Surrogate-model predictions

As diffusing interstitially in zinc-blende ZnS (No. 216) (3+ charge state) was studied in ML-r²SCAN, where its migration barrier equals 1.16 eV.
Within estimated r²SCAN, Cr diffusing interstitially in monoclinic ZrO2 (No. 14) (4+ charge state) is found to have a migration barrier of 2.18 eV.
Cd on Y's site next to a vacancy of Y in cubic Y2O3 (Ia-3) was studied in surrogate HSE, where its binding energy (positive if they attract) (between neutral defects) equals 1.18 eV.
A complex of Ta incorporated on the Ga sublattice and B incorporated on the Ga sublattice (Ta_Ga–B_Ga) in GaN was studied in estimated HSE, where its binding energy (positive if they attract) (B_Ga(0) + Ta_Ga(0) → B_Ga–Ta_Ga(0)) equals 0.34 eV.
Within estimated HSE, P on Si's site next to interstitial vanadium (V, which isn't a vacancy) in HfSiO4 (I41/amd) is found to have a binding energy (positive if they attract) (P_Si(-3) + vanadium_i(-1) → P_Si–vanadium_i(-4)) of 2.11 eV.
A vacancy of Ga next to interstitial Li in β-Ga2O3 (C2/m) was studied in surrogate HSE, where its binding energy (positive if they attract) (v_Ga(-1) + Li_i(+1) → v_Ga–Li_i(0)) equals 1.69 eV.
Ti diffusing interstitially in bixbyite In2O3 (No. 206) (2+ charge state) was studied in estimated r²SCAN, where its migration barrier equals 1.66 eV.
Within estimated HSE, a complex of an interstitial F atom and Li incorporated on the W sublattice (F_i–Li_W) in 2H-WSe2 (remark: shallow levels aren't counted) is found to have a transition level above valence band (-2/-3) of 1.32 eV.
Within ML-HSE, a complex of an interstitial Fe atom and Mg at a substitutional site (Fe_i–Mg_Si) in Si is found to have a binding energy (positive if they attract) (Fermi level at the valence band's top) of 1.16 eV.
Within ML-r²SCAN, Mn diffusing interstitially in polar orthorhombic HfO2 (No. 29) (2+ charge state) is found to have a migration barrier of 2.72 eV.
A complex of Zr incorporated on the Al sublattice and Se incorporated on the N sublattice (Zr_Al–Se_N) in AlN was studied in surrogate HSE (remark: shallow levels aren't counted), where its transition level below conduction band (+1/0) equals 1.31 eV.
Within ML-estimated r²SCAN, N diffusing interstitially in θ-Al2O3 (No. 12) (3+ charge state) is found to have a migration barrier of 1.21 eV.
A complex of an interstitial Ni atom and F incorporated on the O sublattice (Ni_i–F_O) in quartz-type GeO2 was studied in surrogate HSE, where its binding energy (positive if they attract) (F_O(+1) + Ni_i(0) → F_O–Ni_i(+1)) equals 0.57 eV.
Within ML-predicted HSE, Pt diffusing interstitially in MgO (2+ charge state) is found to have a migration barrier of 1.29 eV.
Within ML-predicted HSE, a complex of a C self-interstitial and Sb incorporated on the Si sublattice (C_i–Sb_Si) in 4H-SiC (remark: shallow levels aren't counted) is found to have a transition level above valence band (0/-1) of 2.18 eV.
Within ML-estimated HSE, a complex of Sc incorporated on the Ga sublattice and Li incorporated on the In sublattice (Sc_Ga–Li_In) in InGaZnO4 (No. 10) (compositionally ordered alloy) is found to have a binding energy (positive if they attract) (between neutral defects) of 0.16 eV.
Within ML-predicted HSE, S migration by the interstitial mechanism in YOF (R-3m) (rhombohedral, charge 0) is found to have a migration barrier of 1.09 eV.
A complex of S incorporated on the O sublattice and Ca incorporated on the La sublattice (S_O–Ca_La) in hexagonal La2O3 (No. 164) was studied in ML-estimated HSE, where its binding energy (positive if they attract) (Fermi level at the conduction band's bottom) equals 0.34 eV.
Within estimated HSE, Re diffusing interstitially in CdTe (3+ charge state) is found to have a migration barrier of 1.22 eV.
Fe on Si's site next to Ge on Si's site in α-quartz SiO2 (P3221) was studied in estimated HSE (remark: shallow levels aren't counted), where its transition level above valence band (-1/-2) equals 7.75 eV.
A complex of an interstitial K atom and Te incorporated on the N sublattice (K_i–Te_N) in sinoite (Si2N2O) was studied in ML-estimated HSE, where its binding energy (positive if they attract) (Te_N(-1) + K_i(+1) → Te_N–K_i(0)) equals 1.49 eV.
Within surrogate HSE, a complex of La incorporated on the Zr sublattice and Fe incorporated on the Zr sublattice (La_Zr–Fe_Zr) in HfZrO4 (No. 7) (compositionally ordered alloy) is found to have a binding energy (positive if they attract) (Fe_Zr(+1) + La_Zr(+1) → Fe_Zr–La_Zr(+2)) of 0.39 eV.
Within estimated HSE, a complex of Mg incorporated on the Sn sublattice and Ga incorporated on the Sn sublattice (Mg_Sn–Ga_Sn) in rutile SnO2 (No. 136) (remark: shallow levels aren't counted) is found to have a transition level below conduction band (+1/0) of 2.49 eV.
Within estimated r²SCAN, diffusion of Co-site Cr via Co vacancies in hcp Co (No. 194) is found to have a migration barrier of 0.78 eV.